Estimates, from a fitted model

Columns: ML-estimated formation enthalpy [eV/atom]; ML-estimated modulus of compression [gigapascals]
HfNi2Si: -0.75 179
LuNdO3: -3.8 159
Rb2ErAgI6 (Fm-3m, #225): -1.4 15.8
KHCl2: -1.5 15.1
RbHS: -0.9 14.0
BrF (Fm-3m, #225): -0.54 10.1
RbHoF4: -4.0 49.2
Ni4S: -0.18 166
GdNi4Cl7O2: -1.5 40.9
FeS1.064O0.266 (C2/m, #12): -0.70 51
SmCo2SbP2: -0.8 111
Sc5Ge2S2: -1.5 96
CrReO5: -1.8 52
Sr0.73Pb0.27Se (Fm-3m, #225): -1.8 46.3
CsVTeO5: -2.0 30.5
Ce2WC3: -0.46 150